WCo4CdSrO11 (P-31m) | ML-r2SCAN+U | bulk modulus 127 GPa
Zn2TaTi3 (Pmmm) | ML-r2SCAN | shear modulus 52 GPa
V2Al18Mn7K3 (C222) | ML-r2SCAN | bulk modulus 46.6 GPa
ScAlB2O6 (C2/m) | ML-r2SCAN | mean lattice thermal conductivity with one isotope of each element at 300 K by the Boltzmann equation in r2SCAN 18.9 W/(m K)